Surrogate-model predictions

With ML-r²SCAN, we obtain for diffusion of interstitial Ta in rutile TiO₂ (q = +5) a migration barrier of 1.36 eV.

Calculations on diffusion of interstitial F in fcc Au with ML-estimated r²SCAN yield a migration barrier of 0.3 eV.

Calculations on diffusion of interstitial Ni in zinc blende ZnSe (q = +2) with ML-estimated r²SCAN yield a migration barrier of 0.51 eV.

Calculations on V_C-mediated Cr_C diffusion in diamond-cubic C (q = 0) with ML-r²SCAN yield a migration barrier of 8.45 eV.

Calculations on vanadium migration by the interstitial mechanism in ZrO2 (space group P21/c) (monoclinic, charge +4) with ML-r²SCAN yield a migration barrier of 2.17 eV.

With surrogate HSE06, we obtain for Sb migration by the interstitial mechanism in AlN (space group P63mc) (wurtzite, charge +1) a migration barrier of 1.59 eV.

Calculations on diffusion of interstitial Ca in ordered ferroelectric Hf₀.₅Zr₀.₅O₂ (q = +2) with estimated r²SCAN yield a migration barrier of 2.11 eV.

With ML-predicted HSE06, we obtain for diffusion of interstitial vanadium in zinc blende AlAs (q = +1) a migration barrier of 1.13 eV.